compound; space group; theory; result
CuZrO3; P-1; ML-HSE06 hybrid DFT; electronic part of the relative permittivity (εel) 4.64
CaMgSc2Nb4N10; P2/m; ML-HSE06 hybrid DFT; electronic part of the relative permittivity (εel) 8.9
BaLaCuSeS2; Cmcm; ML-r2SCAN and r2SCAN+rVV10; electronic part of the relative permittivity (εel) 5.96
SrGa2Ge3As6P2; P2_1; ML-r2SCAN meta-GGA; electronic part of the relative permittivity at the r²SCAN level 12.3
NaRbZrO3; C2/c; ML-r2SCAN meta-GGA; electronic part of the relative permittivity at the r²SCAN level 3.08
Mg2Ge3O8; P-1; ML-r2SCAN meta-GGA; electronic part of the relative permittivity at the r²SCAN level 3.35
Ti4Ge11WO32; Fmmm; ML-r2SCAN meta-GGA; electronic part of the relative permittivity at the r²SCAN level 5.12
Na6Li2MgP2Se8; Pnc2; ML-HSE06 hybrid DFT; electronic part of the relative permittivity (εel) 4.61
Mg3BSb3; P6_3/mmc; ML-r2SCAN meta-GGA; electronic part of the relative permittivity at the r²SCAN level 11.4
Nd2GdCoNiO6; C2/m; ML-HSE06 hybrid DFT; electronic part of the relative permittivity (εel) 4.92
LaTmZn3PtO8; P3m1; ML-HSEsol; electronic part of the relative permittivity (εel) 4.39
CuTaWO7; P1; ML-r2SCAN meta-GGA; electronic part of the relative permittivity at the r²SCAN level 7.29